SrZr$_{x}$Hf$_{1-x}$O$_{3}$ (x = 0.75)–KNbO$_{3}$ heterointerface, (001) orientation, at the in-plane lattice constant of Ba$_{0.5}$Pb$_{0.5}$Ge$_{0.5}$Ti$_{0.5}$O$_{3}$; an ML model of a dielectric-dependent hybrid+SOC (remark: this method failed a lab check); conduction band offset of KNbO$_{3}$ with respect to SrZr$_{0.75}$Hf$_{0.25}$O$_{3}$: -2.7 eV
PbHfO$_{3}$–Ba$_{x}$Sr$_{1-x}$HfO$_{3}$ (x = 0.5) heterointerface, (001) orientation, at the in-plane lattice constant of BaSnO$_{3}$; an ML model of a dielectric-dependent hybrid+SOC (remark: this method failed a lab check); conduction band offset of Ba$_{0.5}$Sr$_{0.5}$HfO$_{3}$ with respect to PbHfO$_{3}$: 1.5 eV
β-(In$_{x}$Ga$_{1-x}$)$_{2}$O$_{3}$ (x = 0.125)–β-(Al$_{x}$Ga$_{1-x}$)$_{2}$O$_{3}$ (x = 0.375) heterointerface, ($\bar{2}$01) orientation, at the in-plane lattice constant of β-Al$_{0.5}$Ga$_{1.5}$O$_{3}$; an ML model of a dielectric-dependent hybrid+SOC (remark: this method failed a lab check); conduction band offset of β-Al$_{0.75}$Ga$_{1.25}$O$_{3}$ with respect to β-In$_{0.25}$Ga$_{1.75}$O$_{3}$: 0.7 eV
β-Ga2O3/β-Al1.25Ga0.75O3 on β-Ga2O3(−201); an ML model of a dielectric-dependent hybrid+SOC (remark: this method failed a lab check); conduction band offset of β-Al$_{1.25}$Ga$_{0.75}$O$_{3}$ with respect to β-Ga$_{2}$O$_{3}$: 1.0 eV
Ca$_{0.5}$Pb$_{0.5}$Zr$_{0.25}$Hf$_{0.75}$O$_{3}$–Sr$_{x}$Ca$_{1-x}$HfO$_{3}$ (x = 0.5) heterointerface, (001) orientation, at the in-plane lattice constant of LaGa$_{0.5}$Sc$_{0.5}$O$_{3}$; an ML model of a dielectric-dependent hybrid+SOC (remark: this method failed a lab check); conduction band offset of Sr$_{0.5}$Ca$_{0.5}$HfO$_{3}$ with respect to Ca$_{0.5}$Pb$_{0.5}$Zr$_{0.25}$Hf$_{0.75}$O$_{3}$: 0.6 eV
PbHfO$_{3}$–BiScO$_{3}$ heterointerface, (001) orientation, at the in-plane lattice constant of SrTiO$_{3}$; an ML model of a dielectric-dependent hybrid+SOC (remark: this method failed a lab check); conduction band offset of BiScO$_{3}$ with respect to PbHfO$_{3}$: 0.5 eV
β-Al$_{1.5}$In$_{0.25}$Ga$_{0.25}$O$_{3}$–β-AlGaO$_{3}$ heterointerface, (010) orientation, at the in-plane lattice constant of β-In$_{0.25}$Ga$_{1.75}$O$_{3}$; an ML model of a dielectric-dependent hybrid+SOC (remark: this method failed a lab check); conduction band offset of β-AlGaO$_{3}$ with respect to β-Al$_{1.5}$In$_{0.25}$Ga$_{0.25}$O$_{3}$: 0.1 eV
YGaO3/KTa0.5Nb0.5O3 on KNb0.5Sb0.5O3(001); an ML model of a dielectric-dependent hybrid+SOC (remark: this method failed a lab check); conduction band offset of KTa$_{0.5}$Nb$_{0.5}$O$_{3}$ with respect to YGaO$_{3}$: -2.2 eV
Y$_{0.5}$Bi$_{0.5}$Al$_{0.25}$In$_{0.75}$O$_{3}$–SrHfO$_{3}$ heterointerface, (001) orientation, at the in-plane lattice constant of LaScO$_{3}$; an ML model of a dielectric-dependent hybrid+SOC (remark: this method failed a lab check); conduction band offset of SrHfO$_{3}$ with respect to Y$_{0.5}$Bi$_{0.5}$Al$_{0.25}$In$_{0.75}$O$_{3}$: 1.1 eV
SrTiO3/AgTa0.5Nb0.5O3 on LaAl0.5Lu0.5O3(001); an ML model of a dielectric-dependent hybrid+SOC (remark: this method failed a lab check); conduction band offset of AgTa$_{0.5}$Nb$_{0.5}$O$_{3}$ with respect to SrTiO$_{3}$: -0.3 eV
β-AlIn$_{x}$Ga$_{1-x}$O$_{3}$ (x = 0.5)–β-Al$_{1.5}$In$_{0.25}$Ga$_{0.25}$O$_{3}$ heterointerface, (001) orientation, at the in-plane lattice constant of β-Ga$_{2}$O$_{3}$; an ML model of a dielectric-dependent hybrid+SOC (remark: this method failed a lab check); conduction band offset of β-Al$_{1.5}$In$_{0.25}$Ga$_{0.25}$O$_{3}$ with respect to β-AlIn$_{0.5}$Ga$_{0.5}$O$_{3}$: 0.8 eV
AgNbO3/Ba0.5Sr0.5TiO3 heterojunction, pseudomorphic on BiAl0.25Sc0.75O3(001); an ML model of a dielectric-dependent hybrid+SOC (remark: this method failed a lab check); conduction band offset of Ba$_{0.5}$Sr$_{0.5}$TiO$_{3}$ with respect to AgNbO$_{3}$: 0.5 eV
β-AlIn$_{x}$Ga$_{1-x}$O$_{3}$ (x = 0.5)–β-Al$_{0.25}$In$_{0.5}$Ga$_{1.25}$O$_{3}$ heterointerface, (010) orientation, at the in-plane lattice constant of β-AlGaO$_{3}$; an ML model of a dielectric-dependent hybrid+SOC (remark: this method failed a lab check); conduction band offset of β-Al$_{0.25}$In$_{0.5}$Ga$_{1.25}$O$_{3}$ with respect to β-AlIn$_{0.5}$Ga$_{0.5}$O$_{3}$: -0.3 eV
β-(Al$_{x}$In$_{1-x}$)$_{2}$O$_{3}$ (x = 0.75)–β-(Al$_{x}$Ga$_{1-x}$)$_{2}$O$_{3}$ (x = 0.625) heterointerface, ($\bar{2}$01) orientation, at the in-plane lattice constant of β-Al$_{0.75}$Ga$_{1.25}$O$_{3}$; an ML model of a dielectric-dependent hybrid+SOC (remark: this method failed a lab check); conduction band offset of β-Al$_{1.25}$Ga$_{0.75}$O$_{3}$ with respect to β-Al$_{1.5}$In$_{0.5}$O$_{3}$: 0.1 eV
SrZrO$_{3}$–KTaO$_{3}$ heterointerface, (001) orientation, at the in-plane lattice constant of SrTiO$_{3}$; an ML model of a dielectric-dependent hybrid+SOC (remark: this method failed a lab check); conduction band offset of KTaO$_{3}$ with respect to SrZrO$_{3}$: -1.9 eV
NaNbO$_{3}$–NaTa$_{x}$Sb$_{1-x}$O$_{3}$ (x = 0.5) heterointerface, (001) orientation, at the in-plane lattice constant of NdScO$_{3}$; an ML model of a dielectric-dependent hybrid+SOC (remark: this method failed a lab check); conduction band offset of NaTa$_{0.5}$Sb$_{0.5}$O$_{3}$ with respect to NaNbO$_{3}$: 1.0 eV